Q: What does ML-r²SCAN+rVV10 give for Pm-3m YMg(110) on R-3c LaAlO3(11-20) (remark: this method failed a lab check)?
A: The interfacial work of separation is 2.1 J/m².

Q: What does ML-r²SCAN+rVV10 give for Fm-3m Au(110) on P-3m1 PtSe2(0001) (remark: this method failed a lab check)?
A: The interfacial work of separation is 1.0 J/m².

Q: What does ML-r²SCAN+rVV10 give for MoSe2(0001) deposited on RbLaSe2(0001) (remark: this method failed a lab check)?
A: The interfacial work of separation is 0.2 J/m².

Task: estimate the ML-r²SCAN+rVV10 result for CaB2O4(001) deposited on hexagonal MoTe2(0001) (remark: this method failed a lab check).
Answer: interfacial work of separation 0.3 J/m²

Q: What does ML-r²SCAN+rVV10 give for Fe2B(001) deposited on Mg2Ge(111) (remark: this method failed a lab check)?
A: The interfacial work of separation is 1.9 J/m².

Task: estimate the ML-r²SCAN+rVV10 result for BiFeO3(11-20) deposited on Au2O3(010) (remark: this method failed a lab check).
Answer: interfacial work of separation 2.4 J/m²

Task: estimate the ML-r²SCAN+rVV10 result for I-4 ZnGa2Se4(100) on P3121 Se(10-10) (remark: this method failed a lab check).
Answer: interfacial work of separation 0.2 J/m²

Q: What does ML-r²SCAN+rVV10 give for hexagonal MoS2(0001) deposited on Sr4As2O(001) (remark: this method failed a lab check)?
A: The interfacial work of separation is 0.5 J/m².

Task: estimate the ML-r²SCAN+rVV10 result for KNdTe2(10-11) deposited on RbLuSe2(0001), coincidence cell 2 (remark: this method failed a lab check).
Answer: interfacial work of separation 0.4 J/m²

Task: estimate the ML-r²SCAN+rVV10 result for Im-3m W(100) on Pm-3m CuAu3(100), fit 2 (remark: this method failed a lab check).
Answer: interfacial work of separation 4.2 J/m²

Q: What does ML-r²SCAN+rVV10 give for Si(100) deposited on Rb2S3(110) (remark: this method failed a lab check)?
A: The interfacial work of separation is 1.0 J/m².

Task: estimate the ML-r²SCAN+rVV10 result for TbHg(100) deposited on Hf5Al3N(10-10) (remark: this method failed a lab check).
Answer: interfacial work of separation 2.9 J/m²

Task: estimate the ML-r²SCAN+rVV10 result for VB(010) deposited on SrS(100) (remark: this method failed a lab check).
Answer: interfacial work of separation 1.2 J/m²

Task: estimate the ML-r²SCAN+rVV10 result for Sb2Te(0001) deposited on ZnSiN2(100) (remark: this method failed a lab check).
Answer: interfacial work of separation 0.7 J/m²

Q: What does ML-r²SCAN+rVV10 give for KrF2(101) deposited on LiI(110) (remark: this method failed a lab check)?
A: The interfacial work of separation is 1.2 J/m².

Task: estimate the ML-r²SCAN+rVV10 result for CoSi2(111) deposited on KNbO3(100), coincidence cell 2 (remark: this method failed a lab check).
Answer: interfacial work of separation 0.7 J/m²

Q: What does ML-r²SCAN+rVV10 give for R3c ZnSnO3(11-20) on P4/nmm Bi2OS2(001) (remark: this method failed a lab check)?
A: The interfacial work of separation is 0.9 J/m².

Task: estimate the ML-r²SCAN+rVV10 result for P21/c MoO2(10-1) on Pmn21 Ag3PSe4(010) (remark: this method failed a lab check).
Answer: interfacial work of separation 0.4 J/m²

Q: What does ML-r²SCAN+rVV10 give for NaCl(100) deposited on tetragonal CaBr2(001) (remark: this method failed a lab check)?
A: The interfacial work of separation is 0.3 J/m².

Q: What does ML-r²SCAN+rVV10 give for ZnTe(110) deposited on BaBiO3(111) (remark: this method failed a lab check)?
A: The interfacial work of separation is 0.9 J/m².

Q: What does ML-r²SCAN+rVV10 give for Cu(111) deposited on SrHBr(001) (remark: this method failed a lab check)?
A: The interfacial work of separation is 0.4 J/m².

Q: What does ML-r²SCAN+rVV10 give for K2Pt(110) deposited on SrGeTeO6(0001) (remark: this method failed a lab check)?
A: The interfacial work of separation is 0.9 J/m².

Q: What does ML-r²SCAN+rVV10 give for Mo2C(010) deposited on Rh(100) (remark: this method failed a lab check)?
A: The interfacial work of separation is 5.2 J/m².

Task: estimate the ML-r²SCAN+rVV10 result for Fm-3m CaSe(100) on F-43m GaSb(110) (remark: this method failed a lab check).
Answer: interfacial work of separation 0.3 J/m²

Q: What does ML-r²SCAN+rVV10 give for P-3m1 Sc2C(01-11) on Pnnm PtGe2(110) (remark: this method failed a lab check)?
A: The interfacial work of separation is 2.4 J/m².

Task: estimate the ML-r²SCAN+rVV10 result for Co2B(101) deposited on MgSe2(100) (remark: this method failed a lab check).
Answer: interfacial work of separation 1.9 J/m²

Task: estimate the ML-r²SCAN+rVV10 result for Fm-3m HoTe(100) on P42/nmc ZrO2(001) (remark: this method failed a lab check).
Answer: interfacial work of separation 1.1 J/m²

Q: What does ML-r²SCAN+rVV10 give for TiGa3(001) deposited on YRh2(100) (remark: this method failed a lab check)?
A: The interfacial work of separation is 3.7 J/m².

Task: estimate the ML-r²SCAN+rVV10 result for BaSe(100) deposited on tetragonal YSi2(001) (remark: this method failed a lab check).
Answer: interfacial work of separation 0.6 J/m²

Task: estimate the ML-r²SCAN+rVV10 result for ZrN(100) deposited on TiH2(101), coincidence cell 2 (remark: this method failed a lab check).
Answer: interfacial work of separation 1.8 J/m²

Task: estimate the ML-r²SCAN+rVV10 result for Fm-3m Al(100) on P-3m1 Ta2C(10-10) (remark: this method failed a lab check).
Answer: interfacial work of separation 4.3 J/m²

Q: What does ML-r²SCAN+rVV10 give for Ca3SnO(110) deposited on MoSe2(0001) (remark: this method failed a lab check)?
A: The interfacial work of separation is 0.7 J/m².